Values estimated by a neural network for materials that may not exist

ML-r2SCAN+rVV10 predicts that RbCd(NO3)Cl2 in P63/mmc, No. 194 has a conduction-band effective mass of 2.36 m_e.
ML-r2SCAN, quasi-harmonic to first order predicts that Y3InN in Pm-3m, No. 221 has an average linear CTE at 300 K (r2SCAN) of 8.7 ppm/°C.
ML-hybrid DFT (HSE06) gives a (001)-oriented surface of CaCoFe(AsN4)2(N2) in P-1, No. 2 (from the bulk band edges) a valence band maximum below the vacuum level of 6.07 eV.
ML-DFT (r2SCAN) predicts that Ho10CuIrRh12 in P4/mmm, No. 123 has an orientation-averaged linear expansion coefficient α(300 K) of 10.2 ppm/°C.
ML-DFT (r2SCAN) predicts that amorphous As40S40Se20 (remark: a learned potential made the glass) has a static relative permittivity of 9.5.
ML-hybrid DFT (HSE06) predicts that GaSi4H3Se in P21/m, No. 11 has an estimated bandgap energy of 2.28 eV.
ML-DFT (r2SCAN) gives In2UO6 in P-31m (temperature: 300) an isotopically pure average lattice thermal conductivity at 300 K (r2SCAN, BTE) of 11.1 W m⁻¹ K⁻¹.
ML-DFT (r2SCAN) predicts that Ag2InGaSe4 in I-4, No. 82 (calculated at 300 K) has an isotopically pure lattice thermal conductivity of 0.64 W m⁻¹ K⁻¹.
ML-hybrid DFT (HSE06) gives W3MoSe2S6 in P-6m2, No. 187 an estimated bandgap energy of 1.17 eV.
ML-DFT (r2SCAN) predicts that amorphous Sb75La25 oxynitride with 36% N (remark: a learned potential made the glass) has an estimated electronic gap counting tail states of 2.14 eV.
ML-r2SCAN+U predicts that NiGeF6 in R-3 (remark: without LO-TO splitting) has a highest-frequency Γ mode without LO–TO splitting of 657 cm^-1.
ML-r2SCAN+rVV10 predicts that Ra(100) on an Ag5SbS4(010) substrate (remark: this method failed a lab check) has an ideal work of separation of 1.88 J/m^2.
ML-DFT (r2SCAN) predicts that Ti and Cr on each other's sites in Ti3CrN4 in Pm-3m, No. 221 (charge: 0) has an antisite pair formation energy (nearby sites) of 0.03 eV.
ML-DFT (r2SCAN) predicts that AlIn2GaCu12Si4Se20 in Pmm2, No. 25 (temperature: 300) has an isotopically pure average lattice thermal conductivity at 300 K (r2SCAN, BTE) of 3.18 W m⁻¹ K⁻¹.
ML-r2SCAN+rVV10 predicts that amorphous Bi68B16Al16 oxide (remark: a learned potential made the glass) has an E-modulus of 49.0 GPa.
ML-r2SCAN+rVV10 predicts that AgMg2TlTe4 in C2/c, No. 15 has a mh* of 0.76 m_e.